At the ML-HSE06 level, La6GeBi2Te3 (C2/m) shows an estimated band gap of 0.0 eV.

According to ML-HSE06, BaGaAuTeS2 (Cmcm) has an estimated band gap of 1.0 eV.

According to ML-HSE06, Sr2InRhO6 (Fm-3m) has an estimated band gap of 0.8 eV.

According to ML-HSE06, BaFeCuAs2 (I-4m2) has an estimated band gap of 0.0 eV.

According to ML-HSE06+D3, Li2ZrO3 (P63/mcm) has an estimated band gap of 5.4 eV.

At the ML-GW (G0W0@r2SCAN) level, NbIrSn (F-43m) shows an estimated band gap of 0.9 eV.

At the ML-HSE06 level, Y3Sc3P2S6 (Amm2) shows an estimated band gap of 0.5 eV.

According to ML-HSE06, NaZnGaAs2 (P-4m2) has an estimated band gap of 0.7 eV.

According to ML-HSE06, SrAg2TeSe (P3m1) has an estimated band gap of 1.3 eV.

According to ML-HSE06, Cs2RbThTeI11 (Cmc21) has an estimated band gap of 2.3 eV.

At the ML-G0W0 with spin-orbit coupling level, Ca3GeBiTe3Se3 (P-1) shows an estimated band gap of 1.2 eV.

At the ML-PBE0 level, Pb2Lu2O5 (P-4m2) shows an estimated band gap of 3.4 eV.

According to ML-HSE06, NaMgZn2F8 (C2/m) has an estimated band gap of 0.0 eV.

According to ML-HSE06, AgNbSe3 (Pnma) has an estimated band gap of 0.5 eV.

According to ML-HSE06, Li2SiTe3 (Cc) has an estimated band gap of 2.1 eV.

According to ML-HSE06+D3, NF3·3HF (P1) has an estimated band gap of 9.1 eV.

According to ML-HSE06, Cs4LaDy2BiS8 (C2/m) (remark: 4f levels left out) has an estimated band gap of 3.2 eV.

At the ML-HSE06 level, Cd8SbAsP2I4 (P1) shows an estimated band gap of 1.8 eV.

According to ML-HSE06, ThTeSe (Pnma) has an estimated band gap of 0.6 eV.

According to ML-GW (G0W0@r2SCAN), H31C36ClO6 (P-1) has an estimated band gap of 4.6 eV.

At the ML-HSE06 level, SrCaZn2F8 (I-4) shows an estimated band gap of 7.6 eV.

At the ML-HSE06 level, Rb3(B12H12)F (C2/m) shows an estimated band gap of 6.5 eV.

At the ML-HSE06 level, Ag2ReF6 (P-31m) shows an estimated band gap of 3.2 eV.

According to ML-HSE06, Rb4PaPu3S8 (R3c) has an estimated band gap of 0.0 eV.

According to ML-HSE06, LiScMnO3 (Cmcm) has an estimated band gap of 3.4 eV.

According to an ML model of an optimally tuned hybrid with spin-orbit coupling, C13H18ClNO2S (P-1) has an estimated band gap of 6.6 eV.

At the ML model of an optimally tuned hybrid level, ScCl3 (P63/mmc) shows an estimated band gap of 5.9 eV.

According to ML-GW (G0W0@HSE06), Al2In3P5 (I-4) has an estimated band gap of 2.6 eV.

At the ML-HSE06 level, Ba5V6Pt4O28 (I4/mcm) shows an estimated band gap of 2.9 eV.

According to ML-HSE06, Mg2Mn3O8 (P4332) has an estimated band gap of 3.7 eV.

According to ML-HSE06, TlNi2SnF8 (P-1) has an estimated band gap of 0.2 eV.

At the ML-HSE06 level, SrH2Br (Fmmm) shows an estimated band gap of 4.5 eV.